Properties predicted by machine learning (not simulated directly)

ML-r2SCAN gives zirconium-cobalt-copper-nickel metallic glass (38 at.% Zr, 29 at.% Co, 20 at.% Cu and 13 at.% Ni) (remark: a learned potential made the glass) an energy of formation of -0.1 eV per atom. ML-r2SCAN+rVV10 with HSE06 band edges gives the Rb2HgO2(001) (I4/mmm)/CuInS2(110) (I-42d) heterointerface, fit 2 an Ev(Rb2HgO2) - Ev(CuInS2) of 0.6 eV. ML-r2SCAN predicts that the (001) surface plane of tetragonal Ti5Co4Pt intermetallic (P4/mmm) has a workfunction of 4.4 eV. ML-HSE06 predicts that triclinic Li3KGeO4 (P-1) has an estimated bandgap of 5.8 eV. ML-r2SCAN+rVV10 gives the (10-10) surface plane of trigonal strontium chromium uranium sulfide (Sr4Cr2US9) (P321) (from the bulk band edges) an IP of 4.1 eV. ML-HSE06 gives the (40-41) surface plane of rhombohedral zinc cadmium sulfide (ZnCd4S5) (R3) (from the bulk band edges) an IP of 6.7 eV. ML-PBEsol gives the (011) surface plane of monoclinic Ir2GaTi3Sc4O6 (P2/m) a surface energy of 1.4 J/m2. ML-r2SCAN predicts that the (120) surface plane of orthorhombic zirconium aluminum silicide (Zr2Al5Si) (Pbam) has a surface energy of 1.4 J/m2. ML-r2SCAN+rVV10 with HSE06 band edges predicts that P on Zn's site in CuZn2AlS4 (Pmn21) (in the growth that favours it most) (remark: further charges may be stable) has a defect formation energy E^f for a mid-gap Fermi level of 2.2 eV. an ML model of a dielectric-dependent hybrid + spin-orbit coupling predicts that La0.5Bi0.5ScO3/LaGaO3 on SrTiO3(001) (remark: this method failed a lab check) has an Ev(La0.5Bi0.5ScO3) - Ev(LaGaO3) of 1.1 eV. ML-r2SCAN gives ErMo2SbO9 (C2/c) an ε(0) of 11. ML-r2SCAN gives CaAgHg3Sb2Ru2 (Pm) a ρ(300 K) of 60 μΩ cm. ML-r2SCAN gives a-Si25.8Ta7.4Y3.7O38.5N24.6 (remark: a learned potential made the glass) an estimated electronic gap counting tail states of 2.6 eV. ML-r2SCAN+rVV10 predicts that the (10-1) surface of BaCa5Te6 (C2/m) (from the bulk band edges) has an IP of 4.7 eV. ML-r2SCAN+rVV10 predicts that monoclinic C13H21ClO2 (C2/c) has an electron effective mass of 7 m0. ML-PBEsol+U gives triclinic platinum thallium oxide (Pt5Tl5O13) (P1) (remark: without LO-TO splitting) a highest-frequency Γ mode without LO–TO splitting of 661 cm⁻¹. ML-r2SCAN predicts that a neutral oxygen vacancy defect in tetragonal SbO2 (I41/a) (O-rich) has a defect formation enthalpy ΔHf of 2.5 eV. ML-r2SCAN+rVV10 gives the (100) surface plane of monoclinic C4H6S4 (P21/c) (from the bulk band edges) an IP of 5.0 eV. ML-r2SCAN+rVV10 gives a neutral Ge vacancy in ScGeSe3 (R-3) (Ge-rich) a defect formation enthalpy ΔHf of 2.4 eV. ML-r2SCAN predicts that Y2Mg6V3BiO18 (C2/m) has a high-frequency dielectric constant ε∞ (r2SCAN) of 3.9. an ML model of a dielectric-dependent hybrid + spin-orbit coupling predicts that the β-Al0.25In0.5Ga1.25O3/β-AlGa0.5In0.5O3 heterojunction, pseudomorphic on β-Al0.75In0.5Ga0.75O3(−201) (remark: this method failed a lab check) has an Ec(β-AlIn0.5Ga0.5O3) - Ec(β-Al0.25In0.5Ga1.25O3) of 0.3 eV. ML-r2SCAN+D4 gives hexagonal Sc3LaTe2Se2 (P-6m2) a ΔEf of -1.7 eV per atom. ML-HSE06 predicts that the (100) surface plane of cubic AuCsSi2Br6 (Pa-3) (from the bulk band edges) has an IP of 6.9 eV. ML-HSE06 + spin-orbit coupling predicts that In0.25Ga0.75P/In0.1875Ga0.8125As0.875Sb0.125 on GaAs(001) (remark: this method failed a lab check) has an Ec(In0.1875Ga0.8125As0.875Sb0.125) - Ec(In0.25Ga0.75P) of -0.4 eV.